Estimates for ideal, clean interfaces

{"formula": "Pm-3m LuMg(100) on Pnma NiGe(001)", "xc": "surrogate r²SCAN+rVV10", "work of separation [J m-2]": 3.23}
{"formula": "BaNb4O6 (100)/Mo2N (100) stack", "xc": "surrogate r²SCAN+rVV10", "work of separation [J m-2]": 4.39}
{"formula": "Ta2C (0001)/RuGa2 (001) stack", "xc": "surrogate r²SCAN+rVV10", "remark": "this method failed a lab check: work of separation", "work of separation [J m-2]": 4.71}
{"formula": "P-1 Bi4O7(010) on R-3m RbLuS2(0001)", "xc": "surrogate r²SCAN+rVV10", "work of separation [J m-2]": 1.19}
{"formula": "Pt3Si (11-1)/HgF2 (110) stack", "xc": "surrogate r²SCAN+rVV10", "remark": "this method failed a lab check: work of separation", "work of separation [J m-2]": 2.07}
{"formula": "CsF (100)/cubic ZrO2 (111) stack", "xc": "surrogate r²SCAN+rVV10", "work of separation [J m-2]": 0.63}
{"formula": "Fe4N (100)/Bi (0001) stack", "xc": "surrogate r²SCAN+rVV10", "work of separation [J m-2]": 1.76}
{"formula": "V2Se9 (110)/MgO2H2 (0001) stack", "xc": "surrogate r²SCAN+rVV10", "work of separation [J m-2]": 0.23}
{"formula": "P6/mmm ThNi2(10-11) on Cmcm Hf3AlN(021)", "xc": "surrogate r²SCAN+rVV10", "work of separation [J m-2]": 3.47}
{"formula": "Dy2O2Te (101)/RuSb2 (010) stack", "xc": "surrogate r²SCAN+rVV10", "work of separation [J m-2]": 0.64}
{"formula": "SmRh (111)/Rb2PbCl6 (111) stack", "xc": "surrogate r²SCAN+rVV10", "remark": "this method failed a lab check: work of separation", "work of separation [J m-2]": 2.52}
{"formula": "cubic TaN (100)/RuAl2 (111) stack", "xc": "surrogate r²SCAN+rVV10", "remark": "this method failed a lab check: work of separation", "work of separation [J m-2]": 2.26}
{"formula": "La(111) on V2C(111) (ζ-Fe2N structure)", "xc": "surrogate r²SCAN+rVV10", "remark": "this method has passed no lab check, and failed one on pairs that react", "work of separation [J m-2]": 2.9}
{"formula": "Pm-3n Nb3Pt(110) on I23 Bi12SiO20(110)", "xc": "surrogate r²SCAN+rVV10", "remark": "this method failed a lab check: work of separation", "work of separation [J m-2]": 3.35}
{"formula": "Pnma Cr3C2(001) on P42/mnm TaO2(110)", "xc": "surrogate r²SCAN+rVV10", "work of separation [J m-2]": 2.61}
{"formula": "TmIn3 (111)/Lu (0001) stack", "xc": "surrogate r²SCAN+rVV10", "work of separation [J m-2]": 2.41}
{"formula": "ZrGe (001)/VNi3 (101) stack", "xc": "surrogate r²SCAN+rVV10", "work of separation [J m-2]": 3.7}
{"formula": "Pm-3m TbZn(110) on R32 Ni3Se2(01-12)", "xc": "surrogate r²SCAN+rVV10", "work of separation [J m-2]": 2.63}
{"formula": "PtSn2 (111)/Pt2Si (112) stack", "xc": "surrogate r²SCAN+rVV10", "work of separation [J m-2]": 1.88}
{"formula": "NbTe4 (100)/Ba3P14 (010) stack", "xc": "surrogate r²SCAN+rVV10", "remark": "this method failed a lab check: work of separation", "work of separation [J m-2]": 0.3}
{"formula": "Ti3SiC2 (0001)/polar orthorhombic ZrO2 (100) stack", "xc": "surrogate r²SCAN+rVV10", "remark": "this method failed a lab check: work of separation", "work of separation [J m-2]": 3.24}
{"formula": "Pa (110)/Mo5Si3 (101) stack", "xc": "surrogate r²SCAN+rVV10", "work of separation [J m-2]": 4.33}
{"formula": "YGe3 (001)/KErS2 (0001) stack", "xc": "surrogate r²SCAN+rVV10", "remark": "this method failed a lab check: work of separation", "work of separation [J m-2]": 0.31}
{"formula": "hexagonal Co (0001)/InTe (110) stack", "xc": "surrogate r²SCAN+rVV10", "work of separation [J m-2]": 1.87}
{"formula": "F-43m AlSb(110) on Pbcn AlTaO4(010)", "xc": "surrogate r²SCAN+rVV10", "work of separation [J m-2]": 0.74}
{"formula": "Ac2O3 (0001)/Bi2Se3O10 (100) stack", "xc": "surrogate r²SCAN+rVV10", "work of separation [J m-2]": 1.27}
{"formula": "TaN (10-10) (P-62m)/GdScO3 (110) stack", "xc": "surrogate r²SCAN+rVV10", "remark": "this method failed a lab check: work of separation", "work of separation [J m-2]": 2.79}
{"formula": "V (111)/PdAs2 (111) stack", "xc": "surrogate r²SCAN+rVV10", "work of separation [J m-2]": 5}
{"formula": "Co (0001)/rock salt-type SrO (001) interface", "xc": "surrogate r²SCAN+rVV10", "remark": "this method failed a lab check: a work of adhesion's change between two substrates", "work of separation [J m-2]": 1.03}
{"formula": "SmSI (0001)/Ag3AsS4 (010) stack", "xc": "surrogate r²SCAN+rVV10", "work of separation [J m-2]": 0.22}
{"formula": "In (110)/CdSnAs2 (100) stack", "xc": "surrogate r²SCAN+rVV10", "remark": "this method failed a lab check: work of separation", "work of separation [J m-2]": 0.86}
{"formula": "TiW (110) [bcc (110)]/YNiSb (110) stack", "xc": "surrogate r²SCAN+rVV10", "remark": "this method failed a lab check: work of separation", "work of separation [J m-2]": 3.43}